{"compound": "GaSb/Hg0.3125Cd0.25Mg0.4375S0.75Se0.25 heterostructure (substrate: GaSb(110))", "method": "ML-HSE06 + SOC", "remark": "this method failed a lab check", "E_c(second layer) - E_c(first layer) [eV]": -0.70}